Crystal  Space group  System  Functional  Remark  Result
amorphous 78.8SiO2–12.7B2O3–8.5Al2O3 (mol%)  -  -  ML-r2SCAN with HSE06's shift  a learned potential made the glass; this method failed a lab check  estimated Tauc gap 7.48 eV
In5GaNiGe2Pt5  Pmm2, #25  (010) surface  ML-RPBE  -  adsorption energy of O by RPBE 1.12 eV
amorphous Ta39Si43Se18  -  -  ML-r2SCAN  a learned potential made the glass  static dielectric constant 17.5
CdGa4As4Se  R3m  N on Se's site  ML-r2SCAN with HSE06 band edges  further charges may be stable  transition level above valence band (0/-1) 0.02 eV
Ag4Cd3Sn  Pmma, #51  (001) surface  ML-r2SCAN  -  work function 4.29 eV
Os(0001)/fluorite-type SrF2(110) interface  -  -  ML-r2SCAN+rVV10  this method failed a lab check  work of separation 0.51 J/m²
Sc6Cd2Si3Te17  P-31c, #163  -  ML-r2SCAN+rVV10  -  bulk modulus 28.9 GPa
Cd2SeTe(001) with a HfSi2 overlayer  -  -  ML-r2SCAN with HSE06 band edges  this method failed a lab check  electron barrier -0.01 eV
Pnma MoO3(100) on Pnma Ca2Si(100)  -  -  ML-r2SCAN+rVV10  this method failed a lab check  work of separation 2.47 J/m²
RbAu4Sb4  P42/nmc, #137  -  ML-r2SCAN  -  bulk modulus 55 GPa
amorphous As13Si16S49Ge22  -  -  an ML model of a learned potential  -  density 2.75 g/cm³
rhodium  Fm-3m, #225  dilute Hf dopant  ML-r2SCAN  -  heat of solution from its element -2.62 eV
SiPt6Ag  P4/mmm, #123  -  ML-r2SCAN  -  energy of formation -0.23 eV/atom
KAcS2  R-3m, #166  K_i  ML-r2SCAN+rVV10 with HSE06 band edges  further charges may be stable  transition level above valence band (+1/0) 3.52 eV
VB2 on AlAs(110)  -  -  ML-r2SCAN  -  interface energy 1.78 J/m²
YFe3O6  Pmc21  -  ML-r2SCAN  -  estimated band gap 1.10 eV